Please note that all values here are machine-learned estimates of the indicated method's results, not actual calculations or measurements. Some random noise has been added.

For Zr substituting for Ti in the first coordination shell of Si substituting for Ti in TiO2 (I41/amd), the defect binding energy (pair and separate parts all uncharged, positive means bound) at the estimated HSE06 level of theory is 0.4 eV.
In the case of the O interstitial with the In_W substitutional defect as its nearest neighbour in bulk 2H-WSe2, the binding energy (drop in energy from two distant neutral defects to one neutral pair) from estimated HSE06 is about 0.8 eV.
Modelling the Au_i defect next to Hf substituting for Si in SiO2 with estimated HSE06, one finds that the pairing energy (isolated neutral defects minus neutral pair, positive if bound) is 0.8 eV.
Based on estimated HSE06, the pair binding energy (neutral charge states, negative if unbound) for a single La atom replacing Ge and Sc on the Ge sublattice on neighbouring sites in SiGe is estimated at 1.3 eV.
Estimated HSE06 predicts the pairwise binding energy for S on a host lattice site next to Ga on the Si sublattice in Si (remark: all defects neutral) to be about 1.84 eV.
Estimated r2SCAN+rVV10 | a film of Ni(111) on orthorhombic perovskite-type LaInO3(100) with 6.4e14 Si atoms per square centimetre at the interface (remark: this method failed a lab check: a work of adhesion's change between two substrates) | relaxed adhesion energy (work per area to split the interface, minimized over which surface keeps the impurity) | about 2.1 J/m²
Checked the estimated HSE06 binding energy (cost of moving the two defects far apart, all species neutral) for the first-neighbour pair formed by the Na_In substitutional defect and an interstitial Co atom in InGaZnO4 (P2/m) and got about 4.2 eV.
Q: What is the estimated HSE06 pair binding energy (energy of the isolated neutral defects minus that of the neutral pair) for the nearest-neighbour configuration of the Hf_i defect and Ag at a site normally held by Si in Si? A: about 2.2 eV.
Note on the nearest-neighbour pair of Se at a site normally held by O and Ni substituting for Ge in rutile GeO2 (remark: all defects neutral): binding energy with estimated HSE06 is 1.69 eV.
For the Cd(0001)/HfO2(110) (polar orthorhombic hafnia structure) interface with 5.5 atoms/nm² of C (remark: this method failed a lab check: a work of adhesion's change between two substrates), the relaxed film-substrate work of separation expected from estimated r2SCAN+rVV10 is 1.12 J/m².
The entry for Pd at an interstitial site at the interface that Si(110) forms with Hf4CuSi4 (remark: an idealized interface) records the estimated r2SCAN segregation energy (energy change on moving the dopant from inside the semiconductor to its most stable interface site) as -2.7 eV.
For the GeZn3V cluster in Si (Fd-3m), estimated HSE06 gives the total binding energy (neutral cluster relative to all its separate neutral parts, positive if bound) as 6.3 eV.
Here the work of separation (relaxed separated slabs minus the joined interface, per unit area, with the impurity on its preferred side) for Pd(111) on TiN(110) (rock salt structure) with an amount of H equivalent to 0.62 ML between them (remark: this method has passed no lab check, and failed one on pairs that react) is given by estimated r2SCAN+rVV10 as 2.36 J/m2.
In the estimated r2SCAN+rVV10 description of an overlayer of Fe(110) on Ni2Si(210) (Co2Si structure) with H at 0.45 monolayer coverage at the buried interface (remark: this method has passed no lab check, and failed one on pairs that react), the relaxed work of separation (impurity left on the energetically preferred surface) is about 3.2 J/m².
For the neutral binding energy (referenced to the two isolated neutral defects, positive if pairing is favoured) for the nearest-neighbour configuration of P substituting for Se and an extra S atom on the monolayer in monolayer WSe2, the estimated HSE06 value is 2.01 eV.
The predicted relaxed separation work (lower of the values for leaving the impurity on the film or on the substrate) for Au(111)/ZrO2(001) (baddeleyite structure) with an amount of N equivalent to 0.50 ML between film and substrate (remark: this method failed a lab check: a work of adhesion's change between two substrates), using estimated r2SCAN+rVV10, is about 0.7 J/m².
For Co at an interstitial site where Er3Si5 meets Ge(110) (remark: an idealized interface), estimated r2SCAN gives the bulk-to-interface segregation energy as -2.1 eV.
Note that the estimated HSE06 attachment energy (one extra neutral interstitial joining a neutral cluster, positive if bound) for an extra Ag atom between lattice sites added to the vacancy-centred Ga3V cluster in Ge (Fd-3m) is about 3.31 eV.
